This document contains no calculations or measurements, only machine-learned estimates of what each named method would give. Some random noise has been added.

For an interface holding 0.56 ML of C between Ta(110) and MgO(001) (rock salt structure) (remark: not checked against measurements), we find the ML-r2SCAN relaxed separation energy per unit area to be 0.84 J/m2.
ML-r2SCAN+rVV10 work of separation after relaxation for a layer of Pd(001) on a substrate of rhombohedral oxyfluoride-type YOF(0001) with S at a coverage of 1.07 ML sandwiched between them (remark: this method failed a lab check: a work of adhesion's change between two substrates): about 0.5 J/m2.
The ML-r2SCAN prediction for the bulk-to-interface segregation energy of the amorphous Zn0.7Zr0.3O1.3/Si(001) interface with the Te_Si substitutional defect (remark: an idealized interface; a learned potential made the glass) is -0.9 eV.
For the relaxed film-substrate work of separation of the Ir(111)/rutile-type RuO2(110) boundary decorated with Ti at a dose of 7.7e14 cm^-2 (remark: not checked against measurements), ML-r2SCAN yields about 2.8 J/m².
With ML-r2SCAN, the segregation energy (minimum dopant energy over interface sites minus its energy within the semiconductor) for an extra B atom between lattice sites at the interface that Si(001) forms with WGe2 (remark: an idealized interface) is -3.7 eV.
For Sn(100) on Ga-ended Ti2GaC(0001) (211 MAX structure) with 6.2 atoms/nm² of Cl between them (remark: not checked against measurements), we find the ML-r2SCAN work of separation to be about 0.0 J/m2.
Within the ML-HSE06 approximation, the pair binding energy (energy of the isolated neutral defects minus that of the neutral pair) for a single Cl atom replacing Se with Sn at a site normally held by Zn as its nearest neighbour in ZnSe (F-43m) takes the value 1.5 eV.
The ML-HSE06 number for the pairing energy (isolated neutral defects minus neutral pair, positive if bound) of the Ti interstitial as a nearest neighbour of substitutional Pd in Ge is 2.0 eV.
Result for the Zr_i defect and substitutional Mo on neighbouring sites in Ge (Fd-3m), ML-HSE06 level, pair binding energy (energy of the isolated neutral defects minus that of the neutral pair): 2.3 eV.
For the defect in germanium made by adding an interstitial Li atom to a single P3V defect, the interstitial binding energy (relative to the existing neutral cluster and a distant neutral interstitial, positive if bound) expected from ML-HSE06 is 2.4 eV.
We consider the nearest-neighbour pair of an interstitial C atom and Cl on the Si sublattice in silicon, for which the ML-HSE06 binding energy (drop in energy from two distant neutral defects to one neutral pair) is about 2.25 eV.
Turning to the nearest-neighbour pair of Bi on the O sublattice and Cd at a site normally held by Cu in cuprite Cu2O, the ML-HSE06 pair binding energy (energy of the isolated neutral defects minus that of the neutral pair) amounts to 1.4 eV.
Property: interfacial segregation energy; system: one Zn atom in place of a host Si atom located at the Si(001)/Nb3Pt boundary (remark: an idealized interface); ML-r2SCAN value: -2.20 eV.
With exchange and correlation described by ML-r2SCAN, the segregation energy per atom (most stable interface position minus a position inside the semiconductor) for the Mn interstitial at the interface that Si(001) forms with PtGe2 (CaCl2 type) (remark: an idealized interface) is -1.20 eV.
If ML-HSE06 is used for a complex of Se at a site normally held by As and Mo at an interstitial site at nearest-neighbour separation in InGaAs2, the resulting neutral binding energy (referenced to the two isolated neutral defects, positive if pairing is favoured) is about 0.1 eV.
With exchange and correlation described by ML-r2SCAN, the relaxed work of separation (cost per unit area of detaching the film, with the impurity on the more favourable face) for Nb(110) on NbO(110) (niobium monoxide structure) with Ti at 3/4 monolayer coverage trapped beneath the film (remark: not checked against measurements) is 3.8 J/m2.
When the TiAl(101)/Pd-ended PdCoO2(0001) (delafossite structure) interface after the addition of Zr at 5.8 atoms per nm² (remark: not checked against measurements) is treated with ML-r2SCAN, the interfacial work of separation is 2.6 J/m².
With the ML-HSE06 functional, the pair dissociation energy (energy needed to split the neutral pair into isolated neutral defects) for a defect pair in SiGe with the B_i defect next to one Al atom in place of a host Si atom works out to 1.94 eV.
